Ta4Nb6Al5Zn2P3 (space group P2/m, monoclinic); ML-r2SCAN meta-GGA; direction-averaged coefficient of linear thermal expansion (CLTE) at 300 K: 7.4 ×10⁻⁶ K⁻¹
zirconium nickel phosphide (Zr6Ni20P13) (space group P-6, hexagonal); ML-r2SCAN, quasi-harmonic to first order; αV/3 at 300 K (r2SCAN): 10.8 ×10⁻⁶ K⁻¹
strontium antimonide (SrSb2) (space group Pnma, orthorhombic); ML-r2SCAN meta-GGA; direction-averaged coefficient of linear thermal expansion (CLTE) at 300 K: 17.9 ×10⁻⁶ K⁻¹
barium tin oxide (Ba5Sn6O15) (space group P-3m1, trigonal); ML-r2SCAN+rVV10, quasi-harmonic to first order; αV/3 at 300 K (r2SCAN): 9.4 ×10⁻⁶ K⁻¹
Y3HfAlNiOs (space group Pnma, orthorhombic); ML-r2SCAN, quasi-harmonic to first order; αV/3 at 300 K (r2SCAN): 8.9 ×10⁻⁶ K⁻¹
platinum niobium boride (PtNb2B2) (space group P4/mbm, tetragonal); ML-r2SCAN, quasi-harmonic to first order; αV/3 at 300 K (r2SCAN): 6.5 ×10⁻⁶ K⁻¹
ScZr7N8 (space group C2/m); ML-r2SCAN, quasi-harmonic to first order; αV/3 at 300 K (r2SCAN): 6.8 ×10⁻⁶ K⁻¹
NiPt2Sn6 intermetallic (space group Immm, orthorhombic); ML-r2SCAN, quasi-harmonic to first order; αV/3 at 300 K (r2SCAN): 13.3 ×10⁻⁶ K⁻¹
lanthanum scandium carbide (LaScC2) (space group P-3m1, trigonal); ML-r2SCAN meta-GGA; direction-averaged coefficient of linear thermal expansion (CLTE) at 300 K: 8.4 ×10⁻⁶ K⁻¹
manganese gallium silicide (Mn3Ga2Si) (space group Cm, monoclinic); ML-r2SCAN meta-GGA; direction-averaged coefficient of linear thermal expansion (CLTE) at 300 K: 16.7 ×10⁻⁶ K⁻¹
Sc3Ti30BN36 (space group I4/mmm); ML-r2SCAN meta-GGA; direction-averaged coefficient of linear thermal expansion (CLTE) at 300 K: 7.7 ×10⁻⁶ K⁻¹
Y3In2B3O12 (space group Ia-3d, cubic); ML-r2SCAN, quasi-harmonic to first order; αV/3 at 300 K (r2SCAN): 6.7 ×10⁻⁶ K⁻¹